Estimated by a model fitted to DFT

Task: estimate the ML-estimated r2SCAN+rVV10 result for I4/mcm Mo5Ge3(100) on Fm-3m ThGe(100).
Answer: interfacial work of separation 2.07 J/m^2

Task: estimate the ML-estimated r2SCAN+rVV10 result for I4/mmm TaNi2(001) on P-3m1 Zr5Te6(11-20).
Answer: interfacial work of separation 2.85 J/m^2

Task: estimate the ML-estimated r2SCAN+rVV10 result for molybdenum monocarbide (101̄0) [P6̄m2] on top of cobalt digermanide (110) [Cmce].
Answer: interfacial work of separation 3.71 J/m^2

Q: What does ML-estimated r2SCAN+rVV10 give for tungsten mononitride (101̄2) [P6̄m2] on top of copper(I) bromide (110) [F4̄3m] (remark: this method failed a lab check: work of separation)?
A: The interfacial work of separation is 1.7 J/m^2.

Q: What does ML-estimated r2SCAN+rVV10 give for dihafnium sulfide (101̄2) [P6₃/mmc] on top of MgAg(100) [Pm3̄m]?
A: The interfacial work of separation is 2.75 J/m^2.

Q: What does ML-estimated r2SCAN+rVV10 give for the interface between lead(111) and magnesium aluminate (001) (remark: this method failed a lab check: a work of adhesion's change between two substrates)?
A: The interfacial work of separation is 0.41 J/m^2.

Task: estimate the ML-estimated r2SCAN+rVV10 result for P-4m2 InGaAs2(100) [zincblende (110)] on P63cm GdInO3(10-10).
Answer: interfacial work of separation 0.88 J/m^2

Task: estimate the ML-estimated r2SCAN+rVV10 result for titanium aluminide (110) [P4/mmm] on top of Ni₃Sn₄(001) [C2/m].
Answer: interfacial work of separation 3.17 J/m^2

Task: estimate the ML-estimated r2SCAN+rVV10 result for bismuth oxyiodide (001) [P4/nmm] on top of copper indium diselenide (110) [I4̄2d].
Answer: interfacial work of separation 0.24 J/m^2

Q: What does ML-estimated r2SCAN+rVV10 give for Fm-3m Ni(100) on P42/mnm CrO2(100)?
A: The interfacial work of separation is 1.89 J/m^2.

Q: What does ML-estimated r2SCAN+rVV10 give for ErAuSn(110) [F4̄3m] on top of cadmium germanium arsenide (110) [I4̄2d]?
A: The interfacial work of separation is 1.64 J/m^2.

Q: What does ML-estimated r2SCAN+rVV10 give for thorium oxyselenide (001) [P4/nmm] on top of silicon diselenide (110) [Ibam]?
A: The interfacial work of separation is 0.19 J/m^2.

Task: estimate the ML-estimated r2SCAN+rVV10 result for palladium diantimonide (100) [Pa3̄] on top of rhenium(101̄0) [P6₃/mmc].
Answer: interfacial work of separation 2.66 J/m^2

Q: What does ML-estimated r2SCAN+rVV10 give for NdMg₂(111) [Fd3̄m] on top of NbBO₄(100) [I4₁/amd] (remark: this method failed a lab check: work of separation)?
A: The interfacial work of separation is 2.57 J/m^2.

Task: estimate the ML-estimated r2SCAN+rVV10 result for P63/m Nb3Te4(10-10) on Fm-3m Li3Sb(110) (remark: this method failed a lab check: work of separation).
Answer: interfacial work of separation 0.85 J/m^2

Task: estimate the ML-estimated r2SCAN+rVV10 result for molybdenum diboride (011̄2) [R3̄m] on top of platinum ditelluride (0001) [P3̄m1].
Answer: interfacial work of separation 1.53 J/m^2

Q: What does ML-estimated r2SCAN+rVV10 give for the interface between lead(001) and molybdenum mononitride (0001) (remark: this method has passed no lab check, and failed one on pairs that react)?
A: The interfacial work of separation is 1.4 J/m^2.

Q: What does ML-estimated r2SCAN+rVV10 give for titanium digermanide (111) [Fddd] on top of titanium aluminide (101) [P4/mmm]?
A: The interfacial work of separation is 2.7 J/m^2.

Q: What does ML-estimated r2SCAN+rVV10 give for R-3m Ti5Al2C3(0001) on Pm-3m ScPt(110)?
A: The interfacial work of separation is 3.42 J/m^2.

Q: What does ML-estimated r2SCAN+rVV10 give for iridium(100) [Fm3̄m] on top of zinc selenide (110) [F4̄3m] (remark: this method failed a lab check: work of separation)?
A: The interfacial work of separation is 2.48 J/m^2.

Q: What does ML-estimated r2SCAN+rVV10 give for the interface between cadmium(0001) and molybdenum diboride (011̄2) (remark: this method has passed no lab check, and failed one on pairs that react)?
A: The interfacial work of separation is 2.13 J/m^2.

Q: What does ML-estimated r2SCAN+rVV10 give for Ir₂Si(100) [Pnma] on top of manganese aluminum (001) [P4/mmm]?
A: The interfacial work of separation is 4.72 J/m^2.

Q: What does ML-estimated r2SCAN+rVV10 give for I41/amd YSi2(001) on P-43m Cu3NbS4(100) (remark: this method failed a lab check: work of separation)?
A: The interfacial work of separation is 1.08 J/m^2.

Task: estimate the ML-estimated r2SCAN+rVV10 result for TiW(110) [Fd3̄m] [bcc (110)] on top of zirconium oxysulfide (110) [P2₁3] (remark: this method failed a lab check: work of separation).
Answer: interfacial work of separation 2.62 J/m^2

Task: estimate the ML-estimated r2SCAN+rVV10 result for the interface between chromium(110) and Pt-terminated PtCoO₂(0001) (remark: this method has passed no lab check, and failed one on pairs that react).
Answer: interfacial work of separation 6.51 J/m^2

Q: What does ML-estimated r2SCAN+rVV10 give for holmium monotelluride (100) [Fm3̄m] on top of silicon disulfide (010) [Ibam] (remark: this method failed a lab check: work of separation)?
A: The interfacial work of separation is 0.4 J/m^2.

Task: estimate the ML-estimated r2SCAN+rVV10 result for holmium monosulfide (100) [Fm3̄m] on top of Sr₂ZnN₂(001) [I4/mmm] (remark: this method failed a lab check: work of separation).
Answer: interfacial work of separation 1.78 J/m^2

Q: What does ML-estimated r2SCAN+rVV10 give for phosphorus(010) [Cmce] on top of yttrium scandate (001) [Pnma]?
A: The interfacial work of separation is 0.5 J/m^2.

Q: What does ML-estimated r2SCAN+rVV10 give for Pnnm CuSe2(101) on P-3m1 Ag2F(01-11)?
A: The interfacial work of separation is 0.88 J/m^2.

Q: What does ML-estimated r2SCAN+rVV10 give for Ta₃B₂(100) [P4/mbm] on top of VTc(110) [Pm3̄m]?
A: The interfacial work of separation is 5.27 J/m^2.

Q: What does ML-estimated r2SCAN+rVV10 give for P63/mmc Ti2InN(0001) on P-3m1 Ge2As2Te5(0001) (remark: this method failed a lab check: work of separation)?
A: The interfacial work of separation is 2.41 J/m^2.

Q: What does ML-estimated r2SCAN+rVV10 give for chrome carbide (100) [Pnma] on top of aluminum(110) [Fm3̄m]?
A: The interfacial work of separation is 3.94 J/m^2.